Machine-learning estimates, not calculations

orthorhombic SrZnO$_{2}$ (001) on a tetragonal Bi$_{2}$O$_{2}$Te (101) substrate / ML-predicted r2SCAN+rVV10 / interfacial work of separation 0.7 J m⁻²
orthorhombic antiperovskite Sr$_{3}$SiO (010) on a sillenite Bi$_{12}$GeO$_{20}$ (100) substrate / ML-predicted r2SCAN+rVV10 / interfacial work of separation 1.47 J m⁻²
P4/mbm Nb3B2(110) on Cmcm NbB(001) / ML-predicted r2SCAN+rVV10 / interfacial work of separation 5.69 J m⁻²
TaN (11$\bar{2}$0) [P$\bar{6}$m2] on an orthorhombic ZrSi (001) substrate / ML-predicted r2SCAN+rVV10 / interfacial work of separation 4.26 J m⁻²
tetragonal V$_{8}$N (100) on a tetragonal BaSe$_{3}$ (101) substrate / ML-predicted r2SCAN+rVV10 (remark: this method failed a lab check: work of separation) / interfacial work of separation 3.56 J m⁻²
film of Sr (001) on TiSi$_{2}$ (111) (C54 structure) / ML-predicted r2SCAN+rVV10 (remark: this method has passed no lab check, and failed one on pairs that react) / interfacial work of separation 1.57 J m⁻²
fcc Pd (100) on a tetragonal CuMnAs (001) substrate / ML-predicted r2SCAN+rVV10 / interfacial work of separation 4.53 J m⁻²
film of Pt$_{3}$Sn (111) on NiGe (011) (MnP type) / ML-predicted r2SCAN+rVV10 (remark: this method has passed no lab check, and failed one on pairs that react) / interfacial work of separation 2.59 J m⁻²
orthorhombic CoGe$_{2}$ (110) on a cubic NiAl (110) substrate / ML-predicted r2SCAN+rVV10 / interfacial work of separation 2.71 J m⁻²
hexagonal Sc$_{5}$Si$_{3}$ (10$\bar{1}$0) on an orthorhombic NiFe$_{2}$O$_{4}$ (100) [spinel (110)] substrate / ML-predicted r2SCAN+rVV10 (remark: this method failed a lab check: work of separation) / interfacial work of separation 3.59 J m⁻²
cubic PdCu$_{3}$ (110) on a monoclinic BiVO$_{4}$ (010) substrate / ML-predicted r2SCAN+rVV10 (remark: this method failed a lab check: work of separation) / interfacial work of separation 1.32 J m⁻²
hexagonal SrPd$_{5}$ (0001) on a L12 VRh$_{3}$ (100) substrate / ML-predicted r2SCAN+rVV10 / interfacial work of separation 5.01 J m⁻²